Estimated by a model fitted to DFT

We ran ML-estimated DFT-HSE06 on a complex of a Sc-on-Hf substitution and the vanadium interstitial in monoclinic HfO2 and found that its association energy (positive = bound) for (Sc_Hf–vanadium_i)[−] formed from Sc_Hf[−] + vanadium_i[0] is 0.27 eV.
When Ag in place of one Si atom paired with In on the Si site in silicon is calculated with ML-HSE06, the binding energy (positive if they attract) (Fermi level at the valence band's top) is 1.41 eV.
When a Zn atom occupying a Sn site beside Na on the Sn site in tetragonal rutile SnO2 is calculated with ML-predicted HSE06, the energy released by the reaction Na_Sn(+1) + Zn_Sn(0) → Na_Sn–Zn_Sn(+1) is 1.75 eV.
When the Li_i defect as a nearest neighbour of one Mg atom in place of a host Zr atom in monoclinic ZrO2 in P21/c is calculated with surrogate HSE06, the binding energy (attraction positive) for Mg_Zr(0) + Li_i(+1) → Mg_Zr–Li_i(+1) is 0.53 eV.
We ran surrogate HSE06 on Mn substituting for Al beside Ca on the Al site in wurtzite AlN and found that its association energy for Ca_Al(0) + Mn_Al(+2) → Ca_Al–Mn_Al(+2) is 0.37 eV.
We ran estimated HSE06 on the 1NN complex of Mg substituting for C with one Li atom in an interstitial position in C in Fd-3m and found that its charge-conserving binding energy for Mg_C(-2) + Li_i(+1) → Mg_C–Li_i(-1) is 4.25 eV.
We ran ML-estimated HSE06 on Al at a site normally held by Ge next to K at an interstitial site in germanium and found that its complex binding energy, Al_Ge(-1) + K_i(+1) → Al_Ge–K_i(0) is 0.41 eV.
We ran surrogate HSE06 on Fe on Cd's site next to P on Te's site in zinc-blende CdTe in F-43m and found that its binding energy with the Fermi level at the valence band's top is 0.34 eV.
When a nearest-neighbor pair of a C_O substitution and an Al_Hf substitution in HfSiO4 in I41/amd is calculated with surrogate HSE06, the binding energy of the pair in charge state +3 is 3.54 eV.
We ran surrogate HSE06 on As replacing a Ga atom next to Li substituting for Ga in wurtzite GaN and found that its charge-neutral pair binding energy is 5.38 eV.
We ran surrogate HSE06 on Sr on the In sublattice with Al on the In sublattice as its nearest neighbour in bixbyite In2O3 in Ia-3 and found that its fixed-charge binding energy for Al_In(0) + Sr_In(0) → Al_In–Sr_In(0) is 0.59 eV.
We ran estimated HSE06 on Al substituting for Zr adjacent to the Ti_Zr substitutional defect in HfZrO4 in Pc (an ordered alloy) and found that its binding energy associated with Al_Zr(0) + Ti_Zr(+1) → Al_Zr–Ti_Zr(+1) is 0.39 eV.
When the Cu_Zn-La_Zn pair in wurtzite ZnO is calculated with ML-HSE06, the binding energy (positive if they attract) (Fermi level at the conduction band's bottom) is 0.46 eV.
We ran surrogate HSE06 on Nb in place of one W atom beside Mg in place of one W atom in 2H-WSe2 in P63/mmc and found that its neutral-state association energy is 0.48 eV.
We ran ML-HSE06 on the In_Ga-Zn_Ga complex in beta-Ga2O3 in C2/m and found that its pair binding energy for a Fermi level at the host's own trapped hole's level is 0.01 eV.
We ran ML-estimated HSE06 on S at a site normally held by C paired with substitutional Sb on the C site at nearest-neighbour distance in 4H-SiC in P63mc and found that its charge-conserving binding energy for S_C(+2) + Sb_C(+1) → S_C–Sb_C(+3) is -0.88 eV.
We ran ML-predicted HSE06 on a complex of a C_O substitution and Te in place of one O atom in α-quartz SiO2 in P3221 and found that its binding energy (positive if they attract) (C_O(0) + Te_O(+1) → C_O–Te_O(+1)) is 2.78 eV.
We ran ML-HSE06 on one K atom in an interstitial position and the P_O substitutional defect side by side in alpha-SnO in P4/nmm and found that its binding energy (positive if they attract) (between neutral defects) is 1.05 eV.
When substitutional Zn on the Al sublattice paired with a Li interstitial in alpha-Al2O3 is calculated with ML-HSE06, the binding energy (positive if they attract) (Zn_Al(+1) + Li_i(+1) → Zn_Al–Li_i(+2)) is -0.05 eV.
We ran ML-predicted HSE06 on the Al_B-N_As pair in c-BAs and found that its stabilization energy of the pair in Al_B(0) + N_As(0) → Al_B–N_As(0) is 1.08 eV.
We ran ML-HSE06 on a complex of a Cd_Mg substitution and Sn replacing a Mg atom in B1 MgO and found that its neutral-state association energy is 0.18 eV.
When Mg on Ga's site next to interstitial K in zinc-blende GaAs in F-43m is calculated with surrogate HSE06, the binding energy with pair and constituents neutral is 1.77 eV.
When a nearest-neighbor pair of a K_Ga substitution and boron replacing an indium atom in InGaZnO4 in P2/m (an ordered alloy) is calculated with ML-estimated HSE06, the binding energy (positive if they attract) (Fermi level at mid-gap) is 0.87 eV.
When the La-on-In substitution next to Sc occupying one In site in zinc-blende InP is calculated with ML-predicted HSE06, the Fermi-level-dependent binding energy at mid-gap is 0.02 eV.
When one C atom in place of a host B atom and one Si atom in place of a host B atom on neighbouring sites in cubic BN is calculated with surrogate HSE06, the binding energy (Fermi level at the valence band's top) is -0.78 eV.
We ran ML-estimated HSE06 on the nearest-neighbour pair of Ge on the Ca sublattice and an extra K atom between lattice sites in fluorite CaF2 and found that its binding energy evaluated at the conduction band's bottom is 1.84 eV.
We ran ML-HSE06 on a complex of Bi on the Ge site and Bi substituting for Ge in zinc-blende SiGe in F-43m (an ordered alloy) and found that its energy gain upon Bi_Ge(+1) + Bi_Ge(+1) + 2 e⁻ → Bi_Ge–Bi_Ge(0) is -0.12 eV.
We ran estimated HSE06 on a nearest-neighbor pair of a F_i interstitial and F substituting for O in cuprite Cu2O and found that its binding energy (positive if they attract) (F_O(+1) + F_i(-1) → F_O–F_i(0)) is 1.6 eV.
When the Al_Ge-Fe_i complex in α-quartz GeO2 is calculated with ML-HSE06, the reaction energy gain for Al_Ge(-1) + Fe_i(+1) → Al_Ge–Fe_i(0) is 1.11 eV.
We ran ML-HSE06 on the nearest-neighbour configuration of substitutional Se on the N site and a single Ti atom replacing Si in beta-Si3N4 in P63/m and found that its binding energy (positive if they attract) (Se_N(0) + Ti_Si(-1) → Se_N–Ti_Si(-1)) is 1.6 eV.
When the C_La-Sr_La pair in hexagonal La2O3 is calculated with ML-HSE06, the binding energy associated with C_La(+2) + Sr_La(0) → C_La–Sr_La(+2) is 0.9 eV.